Estimated by a model fitted to DFT

ML-estimated r²SCAN+rVV10 run on film of Zr (0001) on corundum-type Ga₂O₃ (0001) (remark: this method failed a lab check: a work of adhesion's change between two substrates) finished: work of separation = 2.59 J/m²
ML-estimated r²SCAN+rVV10 run on P42/mnm RuO2(100) on Cmcm CaSO4(100) (remark: this method failed a lab check: work of separation) finished: work of separation = 0.38 J/m²
ML-estimated r²SCAN+rVV10 run on tetragonal WSi₂ (110) with a rhombohedral LaCuO₃ (01-12) overlayer finished: work of separation = 4.35 J/m²
ML-estimated r²SCAN+rVV10 run on tetragonal LaSF (001) with a tetragonal AuBr (001) overlayer finished: work of separation = 0.31 J/m²
ML-estimated r²SCAN+rVV10 run on tetragonal MoSi₂ (001) with a tetragonal YB₄ (001) overlayer finished: work of separation = 3.1 J/m²
ML-estimated r²SCAN+rVV10 run on film of Pb (001) on Ru-terminated RuSi (111) (remark: this method has passed no lab check, and failed one on pairs that react) finished: work of separation = 2.01 J/m²
ML-estimated r²SCAN+rVV10 run on orthorhombic SrNbO₃ (010) with a cubic ScNi₂ (111) overlayer finished: work of separation = 2.69 J/m²
ML-estimated r²SCAN+rVV10 run on cubic ScSb (100) with a cubic Fe₃Si (111) overlayer finished: work of separation = 2.08 J/m²